Estimated by a model fitted to DFT

At the ML-estimated HSE06 level, a complex of Ge at a Si site and a Sr atom occupying a Si site in β-Si3N4 [P63/m] (remark: shallow levels aren't counted) shows a 0/-1 ionization level above the VBM of 1.66 eV.
At the ML-estimated HSE06 level, the Ca_In-F_O complex in bixbyite In2O3 shows a charge-conserving binding energy for Ca_In(0) + F_O(+1) → Ca_In–F_O(+1) of 0.45 eV.
At the surrogate HSE06 level, the Cl_As-Si_As complex in zinc-blende GaAs [F-43m] shows a binding energy (attraction positive) for Cl_As(0) + Si_As(-1) → Cl_As–Si_As(-1) of 0.17 eV.
At the ML-predicted HSE06 level, a carbon atom at an interstitial site beside strontium replacing a silicon atom in zircon, ZrSiO4 shows a fixed-charge binding energy for Sr_Si(-1) + C_i(+4) → Sr_Si–C_i(+3) of 3.06 eV.
According to estimated HSE06, S on O's site next to a vacancy of Zr in monoclinic ZrO2 [P21/c] has an energy gain upon S_O(+2) + v_Zr(0) → S_O–v_Zr(+2) of 6.29 eV.
According to ML-estimated HSE06, Ga on Ge's site next to S on O's site in rutile GeO2 [P42/mnm] (remark: shallow levels aren't counted) has a +5/+3 ionization level above the VBM of 0.29 eV.
According to ML-estimated HSE06, Mn on the Al site beside an Ag_Al substitution in wurtzite AlN has a binding energy of the -2 complex of 0.35 eV.
At the ML-HSE06 level, interstitial Co next to interstitial Li in α-Al2O3 [R-3c] shows a binding energy (positive if they attract) (Co_i(+1) + Li_i(+1) → Co_i–Li_i(+2)) of -0.2 eV.
At the ML-estimated HSE06 level, a complex of substitutional tungsten on the zinc sublattice and a C_i interstitial in zinc-blende ZnTe (remark: shallow levels aren't counted) shows a thermodynamic +1/0 level above the valence band of 0.65 eV.
At the ML-HSE06 level, the Be_Hf substitutional defect paired with the K-on-Zr substitution at nearest-neighbour distance in HfZrO4 [Pc] (an ordered alloy) shows a binding energy (positive if they attract) (Be_Hf(0) + K_Zr(-1) → Be_Hf–K_Zr(-1)) of 2.43 eV.
According to ML-HSE06, the nearest-neighbour pair of substitutional Cl on the F site and an extra Ca atom between lattice sites in fluorite CaF2 (remark: shallow levels aren't counted) has a transition level above valence band (+2/+1) of 8.35 eV.
At the estimated HSE06 level, the La_Hf-Ni_Hf complex in monoclinic HfO2 (remark: shallow levels aren't counted) shows a location of ε(-1/-2) above the valence band edge of 1.96 eV.